Surrogate-model predictions

Compound  Symmetry  System  Method  Result
SiC  P63mc  Bi migration by the interstitial mechanism, 4H, charge -1  ML-predicted r²SCAN  migration barrier 1.65 eV
monoclinic hafnia  P21/c  N–Al defect pair (N_i–Al_Hf)  ML-HSE  E_bind (energy released on pairing) for neutral defects 3.05 eV
theta-aluminum oxide  C2/m  Mo–C defect pair (Mo_Al–C_O)  ML-HSE  E_bind (energy released on pairing) for neutral defects 2.13 eV